Properties predicted by machine learning for possibly hypothetical materials:

At the ML-r²SCAN level, MgGe2O5 (P2/c, No. 13) shows an electronic permittivity of 3.47.

At the ML-r²SCAN+rVV10 level, the (110) face of Na2HgSn (Cmcm, No. 63) shows a work function of 3.12 eV.